Every entry in this file is a machine-learned estimate of what the listed functional would return, not a calculated or measured result. Some random noise has been added.

Turning to germanium with the Mn_i defect sitting right next to Ru on a host lattice site, the ML-HSE06 defect binding energy (pair and separate parts all uncharged, positive means bound) amounts to 1.52 eV.
With the ML-r2SCAN functional, the work of separation (relaxed, with the impurity staying on whichever surface gives the lower energy) for the CoAl(110)/γ-LiAlO2-type LiAlO2(100) interface after the addition of Mn at 3.1 atoms per nm² (remark: not checked against measurements) works out to 0.6 J/m².
With the ML-HSE06 functional, the pair dissociation energy (energy needed to split the neutral pair into isolated neutral defects) for the defect formed when the V_Te defect captures one Ag atom in an interstitial position in ZnTe works out to 1.68 eV.
Modelling Mo substituting for N paired with the V_N defect at nearest-neighbour distance in orthorhombic Si2N2O with ML-HSE06, one finds that the neutral-pair binding energy (positive when the pair is more stable than its separate neutral parts) is 2.3 eV.
The table lists the ML-r2SCAN interfacial segregation energy for the Ti5Sn3 (relaxed from COD 1541129)/Si(111) interface with interstitial Na (remark: an idealized interface) as -0.8 eV.
If you need the interfacial work of separation for Au(111)/rock salt-type BaO(001) with Cl at a coverage of 0.27 ML between film and substrate (remark: this method failed a lab check: a work of adhesion's change between two substrates), ML-r2SCAN+rVV10 gives about 0.8 J/m².
The defect binding energy (pair and separate parts all uncharged, positive means bound) obtained with ML-HSE06 for a single Zn atom replacing Ge immediately neighbouring substitutional N in Ge is about 1.5 eV.
The ML-HSE06 data give the defect-pair binding energy (all species neutral, positive for attraction) for the nearest-neighbour configuration of the O_i defect and H substituting for N in GaN (P63mc) as 3.84 eV.
